Nd3Si2O8Cl [C2/c] by ML-HSE -> electronic dielectric constant 3.4
rhombohedral Sr3Y4O9 [R32] by ML-HSE -> electronic dielectric constant 3.5
tetragonal CsBiTe2 [I41/amd] by ML-r²SCAN -> electronic dielectric constant 15
Ra2Mn(OH)6 [P21/c] by ML-HSE -> electronic dielectric constant 3.0